* ThNi<sub>2</sub>(10-10) contact on Zn<sub>2</sub>SnO<sub>4</sub>(001) [spinel (100)]: ML-r2SCAN+rVV10 with HSE06 band edges (remark: this method failed a lab check) electron barrier -0.14 eV
* CaMoO<sub>4</sub>(001)/WSe<sub>2</sub>(0001) junction: ML-r2SCAN+rVV10 with HSE06 band edges valence offset (film less substrate) -3.32 eV
* interface of In<sub>0.625</sub>Al<sub>0.25</sub>Ga<sub>0.125</sub>As with CdS<sub>0.5625</sub>Se<sub>0.4375</sub> (substrate: InP(001)): ML-HSE06 + SOC (remark: this method failed a lab check) hole barrier from the first layer into the second 0.95 eV
* SrF<sub>2</sub>(110)/CuGaO<sub>2</sub>(01-12) interface: ML-r2SCAN+rVV10 (remark: this method failed a lab check) work of separation 0.67 J/m²
* HfNbCo [Amm2, No. 38]: ML-r2SCAN plasma frequency 1.99 eV
* Rh(001) on top of ZrO<sub>2</sub>(−111) (baddeleyite structure): ML-r2SCAN+rVV10 with HSE06 band edges electron barrier 2.03 eV
* amorphous Sb26Ge22Se37S15: ML-r2SCAN+D3 (remark: a learned potential made the glass) formation energy -0.13 eV/atom
* YRh5 on Si(111): ML-r2SCAN interface energy -3.35 J/m²
* strontium hafnium sulfide [Pnma, No. 62], La<sub>Hf</sub>, in the growth regime where the defect forms most readily: ML-r2SCAN with HSE06 band edges (remark: further charges may be stable) formation energy with Fermi level in mid gap 1.21 eV
* Cs<sub>2</sub>Nb<sub>2</sub>SnGeS<sub>16</sub> [Cc, No. 9]: ML-r2SCAN+rVV10 hole mass 8.2 m_e
* La<sub>2</sub>HfTe<sub>5</sub> [Pnma, No. 62], (001) facet: ML-r2SCAN+rVV10 ionization potential 5.21 eV
* a-(SiO<sub>2</sub>)<sub>0.561</sub>(Y<sub>2</sub>O<sub>3</sub>)<sub>0.259</sub>(Sc<sub>2</sub>O<sub>3</sub>)<sub>0.18</sub>: ML-r2SCAN (remark: a learned potential made the glass) predicted gap with tail states 4.47 eV
* MgBeZnTeS<sub>2</sub> [Pna2<sub>1</sub>, No. 33]: ML-r2SCAN+rVV10 mean lattice thermal conductivity with one isotope of each element at 300 K by the Boltzmann equation in r2SCAN 10.7 W/(m K)
* VNb<sub>2</sub>Te<sub>4</sub>Se<sub>2</sub> [P3m1, No. 156]: ML-r2SCAN+rVV10 formation energy -0.62 eV/atom
* Cs<sub>3</sub>Ti<sub>2</sub>HgP<sub>2</sub>O<sub>11</sub> [P4mm, No. 99]: ML-r2SCAN+U bulk modulus 50.1 GPa
* interface of SrZr<sub>0.5</sub>Ti<sub>0.5</sub>O<sub>3</sub> with AgNbO<sub>3</sub> (substrate: LaAl<sub>0.5</sub>Ga<sub>0.5</sub>O<sub>3</sub>(001)): an ML model of a dielectric-dependent hybrid + SOC (remark: this method failed a lab check) electron barrier from the first layer into the second -1.45 eV
* SrRa<sub>3</sub>Se<sub>4</sub> [Cmmm, No. 65]: ML-r2SCAN+rVV10 (remark: without LO-TO splitting) highest zone-center phonon 149 cm-1
* Sr<sub>4</sub>PoO<sub>6</sub> [R-3c, No. 167], neutral v<sub>Sr</sub>, μ_Sr at the Sr-rich limit: ML-r2SCAN formation energy 5.88 eV
* Hf4Zr2In3N3 [C2/c]: ML-r2SCAN formation energy -1.18 eV/atom
* Sr<sub>21</sub>B<sub>6</sub>N<sub>20</sub> [P1, No. 1]: ML-r2SCAN+rVV10 bulk modulus 62 GPa
* YMg<sub>2</sub>Fe<sub>5</sub>Cu<sub>4</sub> [Cmcm, No. 63]: ML-r2SCAN (remark: without LO-TO splitting) highest zone-center phonon 328 cm-1
* TaC(100)/single-layer PdSe<sub>2</sub>: ML-r2SCAN+rVV10 unrelaxed work of separation 1.49 J/m²
* Ac<sub>2</sub>AuAlSe<sub>5</sub> [Cmc2<sub>1</sub>, No. 36]: ML-HSE06 predicted band gap 1.61 eV
* Nb [Fm-3m], dilute Zn solute: ML-r2SCAN heat of solution from its element -0.09 eV